Surrogate-model predictions

## monoclinic zirconium oxide (P2$_1$/c), Ag$_{Zr}$–Hf$_{Zr}$
ML-estimated HSE06 results
remark: shallow levels aren't counted
transition level ε(2-/-) measured down from the CBM: 3.48 eV

## germanium, C$_{Ge}$–Sb$_{Ge}$
estimated HSE06 results
remark: shallow levels aren't counted
transition level ε(-/0) measured from the VBM: 0.67 eV

## InGaZnO4 (P2/m), Si on Ga's site next to Y on Zn's site, an ordered alloy
ML-HSE06 results
E$_b$ for (Si$_{Ga}$-Y$_{Zn}$)[2+] formed from Si$_{Ga}$[+] + Y$_{Zn}$[+] (isolated defects minus complex): -0.16 eV

## wurtzite BeO (P63mc), B on Be's site next to Nb on Be's site
ML-predicted HSE06 results
remark: shallow levels aren't counted
transition level ε(+/2+) measured from the VBM: 5.8 eV

## elemental silicon, Cr$_{i}$–Cu$_{i}$
ML-HSE06 results
remark: shallow levels aren't counted
transition level ε(0/+) measured down from the CBM: 0.07 eV

## SiC (P63mc), Mo migration by the interstitial mechanism, 4H, charge +2
ML-HSE06 results
migration barrier: 2.95 eV

## HfSiO4 (I41/amd), Cl on O's site next to Mg on Si's site
ML-HSE06 results
E$_b$ for (Cl$_{O}$-Mg$_{Si}$)[3-] formed from Cl$_{O}$[-] + Mg$_{Si}$[2-] (isolated defects minus complex): -0.18 eV

## aluminium nitride, interstitial manganese (Mn$_{i}$) diffusion, +3 charge state
estimated HSE06 results
migration barrier: 2.04 eV

## α-aluminium oxide (R$\bar{3}$c), Nb$_{Al}$–Sn$_{Al}$
ML-predicted HSE06 results
E$_b$ for Fermi level at the valence band maximum (isolated defects minus complex): -0.82 eV

## gallium mononitride, Ba$_{Ga}$–Fe$_{Ga}$
ML-predicted HSE06 results
remark: shallow levels aren't counted
transition level ε(-/0) measured from the VBM: 1.25 eV

## zinc-blende SiGe (F-43m), F on Si's site next to In on Ge's site, an ordered alloy
ML-predicted HSE06 results
remark: shallow levels aren't counted
transition level ε(2-/-) measured down from the CBM: 0.04 eV

## β-gallia, Li$_{Ga}$–Nb$_{Ga}$
surrogate HSE06 results
E$_b$ for (Li$_{Ga}$-Nb$_{Ga}$)[2+] formed from Li$_{Ga}$[0] + Nb$_{Ga}$[2+] (isolated defects minus complex): 0.64 eV

## m-hafnium dioxide, C$_{O}$–W$_{Hf}$
estimated HSE06 results
E$_b$ for (C$_{O}$-W$_{Hf}$)[8+] formed from C$_{O}$[6+] + W$_{Hf}$[2+] (isolated defects minus complex): -2.31 eV

## indium monophosphide, v$_{In}$–O$_{i}$
ML-estimated HSE06 results
E$_b$ for neutral defects (isolated defects minus complex): 1 eV

## molybdenite (molybdenum(IV) sulfide) (P6$_3$/mmc), Ca$_{Mo}$–Sr$_{Mo}$
surrogate HSE06 results
E$_b$ for neutral defects (isolated defects minus complex): 1.74 eV

## ZnSe (F-43m), La migration by the vacancy mechanism, zinc-blende, on Zn's site, paired with a vacancy of Zn, charge -1
estimated r²SCAN results
migration barrier: 1.84 eV

## beta-trisilicon tetranitride, B$_{Si}$–C$_{i}$
estimated HSE06 results
E$_b$ for neutral defects (isolated defects minus complex): 3.76 eV

## quartz-type germanium oxide, Cl$_{O}$–Cl$_{O}$
ML-HSE06 results
E$_b$ for (Cl$_{O}$-Cl$_{O}$)[2+] formed from Cl$_{O}$[+] + Cl$_{O}$[+] (isolated defects minus complex): -0.39 eV

## h-BN (P63/mmc), interstitial Be next to interstitial Cr
estimated HSE06 results
E$_b$ for neutral defects (isolated defects minus complex): 1.22 eV

## α-calcium difluoride, C$_{F}$–Sb$_{Ca}$
ML-predicted HSE06 results
E$_b$ for (C$_{F}$-Sb$_{Ca}$)[+] formed from C$_{F}$[0] + Sb$_{Ca}$[+] (isolated defects minus complex): 2.08 eV

## α-quartz silicon(IV) oxide, Hf$_{Si}$–Na$_{Si}$
ML-estimated HSE06 results
E$_b$ for Fermi level in the middle of the gap (isolated defects minus complex): 0.69 eV

## columbium, niobium-vacancy-assisted migration of niobium-site iron
estimated r²SCAN results
migration barrier: 1.11 eV

## rhombohedral LaAlO3 (R-3c), Mg on La's site next to interstitial Na
surrogate HSE06 results
E$_b$ for (Mg$_{La}$-Na$_{i}$)[0] formed from Mg$_{La}$[-] + Na$_{i}$[+] (isolated defects minus complex): 0.63 eV

## zinc monoxide, Be$_{Zn}$–F$_{O}$
ML-estimated HSE06 results
E$_b$ for Fermi level at the valence band maximum (isolated defects minus complex): 0.08 eV